Surrogate-model predictions for known or invented materials (not first-principles results):

monoclinic Ni₂Sb₂AsSe (C2/m) was studied in ML-DFT (r2SCAN), where its resistivity ρ at 300 K equals 30.7 uOhm cm.

Within ML-DFT (r2SCAN), Dy2Al13CoCu4W2 (R-3m) is found to have a resistivity ρ at 300 K of 24.5 uOhm cm.

CuPd(110) in contact with N-terminated ditantalum nitride (0001) (ε-Fe2N structure) was studied in ML-r2SCAN+rVV10 (remark: this method failed a lab check), where its separation work equals 2.16 J m⁻².

amorphous Si59La36Ti5 oxynitride with 23% N was studied in an ML model of a learned potential, where its density equals 4.22 g/cc.